formula  space group  system  functional  surface energy [J/m²]
Ag2NiSnF8  P2/m  (001) surface  ML-r2SCAN+U  0.3